At the ML-r2SCAN+U+rVV10 level, Mg(OH)F in Fd-3m shows a mean electron effective mass of 0.5 m_e.

At the ML-DFT-r2SCAN level, KMgH9C2O10 in P-1 shows a mean electron effective mass of 0.6 m_e.

According to ML-DFT-r2SCAN, Cd2GaF7 in P21/c has a mean electron effective mass of 0.4 m_e.

According to ML-r2SCAN+rVV10, Ta3SnI3Br4 in P3m1 has a mean electron effective mass of 1.5 m_e.